Q: What does ML-r2SCAN and r2SCAN+rVV10 give for Ag2Sr2AsP (P-6m2)?
A: The ion-clamped dielectric constant is 11.7.

Task: estimate the ML-r2SCAN and HSE06 result for Ni2Sc9Lu5O23 (Pna21).
Answer: ion-clamped dielectric constant 3.98